Predictions of a model fitted to DFT:

Calculations on Pd2Ag5Au5 (C2/m, #12) with ML-r2SCAN yield a reflectivity for light of wavelength 650 nm of 67.9 %.
With ML-r2SCAN, we obtain for Ti3NbFe2 (P4/mmm) a reflectivity for light of wavelength 650 nm of 58.5 %.
With ML-r2SCAN, we obtain for BaLaMg4Pt2 (Amm2, #38) a reflectivity for light of wavelength 650 nm of 57.2 %.
With ML-r2SCAN, we obtain for Sc6IrZn5 (Cmmm) a reflectivity for light of wavelength 650 nm of 49.9 %.
With ML-r²SCAN+rVV10, we obtain for Cu3Si2Te6 (F222, #22) a reflectivity for light of wavelength 650 nm of 29.4 %.
With ML-r2SCAN, we obtain for CsCo2S2 (I4/mmm) a reflectivity for light of wavelength 650 nm of 28.2 %.
With ML-r2SCAN, we obtain for SnRuAl3 (P3m1, #156) a reflectivity for light of wavelength 650 nm of 52.0 %.
With ML-r2SCAN, we obtain for La6Ti6V3O7 (Pmmm, #47) a reflectivity for light of wavelength 650 nm of 52.1 %.